Estimated by a model fitted to DFT

compound & theory & remark & result \\
\hline
I41md TaAs(103) on Fm-3m TiC(100) & ML-estimated r²SCAN+rVV10 & - & work of separation per unit area 1.28 J/m^2 \\
orthorhombic YF₃(010)/monoclinic SrBi₂O₄(100) interface & ML-estimated r²SCAN+rVV10 & - & work of separation per unit area 0.23 J/m^2 \\
I4/mcm Mo5Si3(110) on I41md NbP(001) & ML-estimated r²SCAN+rVV10 & - & work of separation per unit area 4.64 J/m^2 \\
tetragonal TiAl₃(101)/rhombohedral InBO₃(10-14) interface & ML-estimated r²SCAN+rVV10 & this method failed a lab check: work of separation & work of separation per unit area 1.96 J/m^2 \\
Ca(111) coating on WSi₂(101) & ML-estimated r²SCAN+rVV10 & this method has passed no lab check, and failed one on pairs that react & interface separation energy 2.49 J/m^2 \\
orthorhombic TiSi(210)/rhombohedral LiPb(10-11) interface & ML-estimated r²SCAN+rVV10 & - & work of separation per unit area 1.31 J/m^2 \\
Rh(111) coating on β-silicon nitride-type Si₃N₄(0001) & ML-estimated r²SCAN+rVV10 & this method failed its lab check & interface separation energy 2.71 J/m^2 \\
tetragonal FeGa₃(101)/cubic GaSb(110) interface & ML-estimated r²SCAN+rVV10 & - & work of separation per unit area 1.78 J/m^2 \\
tetragonal Ta₅Si₃(110)/chalcopyrite CaGeN₂(110) interface & ML-estimated r²SCAN+rVV10 & this method failed a lab check: work of separation & work of separation per unit area 2.95 J/m^2 \\
cubic GaP(110)/cubic NaCl(110) interface & ML-estimated r²SCAN+rVV10 & - & work of separation per unit area 0.73 J/m^2 \\
TiAl(101) coating on BaF₂(111) & ML-estimated r²SCAN+rVV10 & this method failed a lab check: a work of adhesion's change between two substrates & interface separation energy 0.65 J/m^2 \\
hexagonal LaCu₂(0001)/α-Ti₃AlC₂(0001) interface & ML-estimated r²SCAN+rVV10 & - & work of separation per unit area 3.85 J/m^2 \\